ML-r2SCAN gives Ge9O3N10 (space group No. 150) an integrated intensity of the strongest infrared absorption band of 4551 km/mol. ML-r2SCAN predicts that YSc(AsO4)2 (space group No. 119) has an integrated intensity of the strongest infrared absorption band of 3098 km/mol. ML-r2SCAN predicts that Zr2GeO6 (space group No. 148) has an integrated intensity of the strongest infrared absorption band of 3032 km/mol. ML-r2SCAN+U and HSE06 gives Ra2CaCuFe2F14 (space group C2/c) an integrated intensity of the strongest infrared absorption band of 656 km/mol. ML-r2SCAN and HSE06 predicts that Ni2CuSi2O7 (space group No. 113) has an integrated intensity of the strongest infrared absorption band of 1994 km/mol. ML-r2SCAN predicts that Ca2La2O5 (calcium lanthanum oxide) (space group No. 5) has an integrated intensity of the strongest infrared absorption band of 1203 km/mol. ML-r2SCAN+U and HSE06 gives Ca4FeNbO8 (calcium iron niobium oxide) (space group No. 65) an integrated intensity of the strongest infrared absorption band of 2489 km/mol. ML-r2SCAN+rVV10 and r2SCAN predicts that Cs2S (space group Pnma) has an integrated intensity of the strongest infrared absorption band of 170 km/mol.